Approximate values: calculated results with some random noise added.

Q: What is the approximate HSE06 E_bind (Be(Ga)^1- + Zn(Ga)^1- ⇌ (Be(Ga)-Zn(Ga))^2-, isolated defects minus complex) for a defect pair of a Zn atom occupying a Ga lattice site and a Be atom occupying a Ga lattice site in monoclinic Ga2O3? A: -0.18 eV.
Approximate HSE06 E_bind (Fermi energy at mid-gap, isolated defects minus complex) for a defect pair of a Ge atom occupying a Ga lattice site and a C atom occupying an O lattice site in beta-Ga2O3 (C2/m, no. 12): -0.74 eV.
Approximate HSE06 puts the E_bind (Sc(Hf)^0 + Ti(Hf)^0 ⇌ (Sc(Hf)-Ti(Hf))^0, isolated defects minus complex) for a defect pair of a Ti atom occupying a Hf lattice site and a Sc atom occupying a Hf lattice site in ordered Hf0.5Zr0.5O2 (Pc, no. 7, long-range-ordered alloy) at 0.01 eV.
Within the approximate HSE06 approximation, the E_bind (Mg(Si)^1- + Mg(Si)^0 ⇌ (Mg(Si)-Mg(Si))^1-, isolated defects minus complex) for a defect pair of a Mg atom occupying a Si lattice site and a Mg atom occupying a Si lattice site in 4H-CSi (remark: Mg_Si–Mg_Si can rearrange into a lower defect) takes the value 0.2 eV.
Estimated E_bind (Al(Si)^1- + Al(Si)^0 ⇌ (Al(Si)-Al(Si))^1-, isolated defects minus complex) for Al on Si's site next to Al on Si's site in β-Si3N4 (P63/m) (approximate HSE06): 0.16 eV.
Applied to P on Ge's site next to interstitial F in zinc-blende SiGe (F-43m, an ordered alloy) (remark: F_i can rearrange into a lower defect), approximate HSE06 gives the E_bind (Fermi energy at the conduction band edge, isolated defects minus complex) as about 0.74 eV.
Property: E_bind (Fermi energy at the conduction band edge, isolated defects minus complex); system: As on N's site next to Be on Ga's site in wurtzite GaN (P63mc) (remark: As_N–Be_Ga can rearrange into a lower defect); approximate HSE06 value: about 0.6 eV.
The E_bind (Ge(Si)^0 + Vac(C)^0 ⇌ (Ge(Si)-Vac(C))^0, isolated defects minus complex) obtained with approximate r2SCAN for Ge on Si's site next to a vacancy of C in 4H-SiC (P63mc) is about 0.77 eV.
